ML estimates (not calculations):

Within ML-hybrid DFT (HSE06), interstitial H in ReB26N27 (Cm) (remark: further charges may be stable) is found to have a charge-state transition level (0/+1) referenced to the VBM of 1.36 eV.